Approximate values from a learned model for real and hypothetical materials:

At the ML-r2SCAN level, Al12Ru4Gd3 (#64) shows a mean atomic volume of 17.1 Å^3/atom.
According to ML-r2SCAN+U, Sr5CrCuMoO10 (P-1) has a mean atomic volume of 13.7 Å^3/atom.
At the ML-r2SCAN level, Hf3Ge (P42/n) shows a mean atomic volume of 20.2 Å^3/atom.
At the ML-r2SCAN level, ordered Y4Al0.25Ga0.75N5 (#29) shows a mean atomic volume of 14.1 Å^3/atom.